Predictions of a model fitted to DFT.

ML-r2SCAN predicts that Fe55Cu23B22 glass (remark: a learned potential made the glass; the modulus is about 15% above a fully relaxed glass's) has a modulus of elasticity of 154 GPa.
ML-r²SCAN+rVV10 gives MgO-SiO2-Y2O3 glass (41.1 mol% SiO2 and 8.1 mol% Y2O3, balance MgO) (remark: a learned potential made the glass) a modulus of elasticity of 105 GPa.